| formula | symmetry | functional | result |
|---|---|---|---|
| FrLu3F10 | C2 | ML-r2SCAN and HSE06 | static dielectric constant κ 8.8 |
| C16H13NO5S2Se | P-1 | ML-r2SCAN meta-GGA | ε∞ 3.19 |